Machine-learning estimates, not calculations

{"compound": "hexagonal NbN (10-10) on a cubic RbBr (100) substrate", "method": "ML-r2SCAN+rVV10", "remark": "this method failed a lab check: work of separation", "interfacial work of separation [J/m2]": 0.35}